{"compound": "amorphous SiO2/HfO2 with an oxide layer of 75% Gd and 25% Pb", "method": "ML-r2SCAN meta-GGA", "remark": "a learned potential made the glass; this method failed a lab check; the HfO2 is largely crystalline", "threshold voltage shift ΔV_th [V]": -0.59}
{"compound": "ML PtSe₂ on a CuZn(110) electrode", "method": "ML-r2SCAN+rVV10 with HSE06 band edges", "remark": "this method failed a lab check", "electron Schottky barrier [eV]": 0.9}
{"compound": "Gd6MnO12", "space_group": "R-3", "method": "ML-r2SCAN meta-GGA", "heat of formation [eV/atom]": -3.3}
{"compound": "V₃O₄F₂(111̄) slab", "space_group": "P1̄, #2", "system": "from the bulk band edges", "method": "ML-r2SCAN+U", "IP [eV]": 5.5}